Estimates for ideal, clean interfaces

Crystal  Functional  Remark  Work of separation [J/m²]
orthorhombic Co2Si(101) deposited on tetragonal Ta2B(101)  surrogate r2SCAN+rVV10  -  5.4
β-Ta2N(10-10) deposited on orthorhombic Nb2C(100)  surrogate r2SCAN+rVV10  -  3.9
fcc Rh(100) deposited on tetragonal NbAs(103)  surrogate r2SCAN+rVV10  -  3.8
rhombohedral BiAlO3(11-20) deposited on monoclinic LaTaO4(001)  surrogate r2SCAN+rVV10  -  1.9
hcp Tl(10-10) deposited on hexagonal Dy(10-10)  surrogate r2SCAN+rVV10  -  2.2
fcc Al(100) deposited on tetragonal Nb3B2(111)  surrogate r2SCAN+rVV10  -  3.8
Pb(001)/MoO2(−101) (tugarinovite type)  surrogate r2SCAN+rVV10  this method has passed no lab check, and failed one on pairs that react  0.6
Ba(110)/Li3PO4(110) (lithiophosphate type)  surrogate r2SCAN+rVV10  this method failed a lab check: a work of adhesion's change between two substrates  0.5